Estimates, from a fitted model

# ML-estimated photoemission threshold [eV]
Ge2SeO, 5.49
Cu1.9Li0.1SnS3, 5.51
GeSb2H5CCl3, 6.42
K$_{9}$Sb$_{6}$H$_{2}$I$_{27}$Br$_{2}$, 6.06
Sb$_{0.23}$As$_{3.77}$, 5.07
Pd$_{2}$TiSr$_{2}$O$_{8}$, 5.69
Li2PtC4S4Br2, 6.71
Mn$_{2}$GeB$_{2}$O$_{7}$, 6.22
Ga$_{0.4}$In$_{0.6}$P, 5.75
SnH$_{5}$CF$_{3}$N$_{2}$, 7.30
Se$_{0.98}$O$_{0.02}$, 5.88
SeF$_{2}$, 8.13
K8RbGa6As9, 3.19
ZnGeTl2Se4 [I-42m], 6.23
VBa$_{3}$SeN$_{2}$F$_{2}$, 4.05
monoclinic GaK$_{3}$As$_{2}$ [C2/c], 2.80